Crystal, Space group, Theory, Bulk modulus B0 [GPa]
Bi₁₇Sc₆O₃₃(BO₃), P1, ML-r2SCAN, 56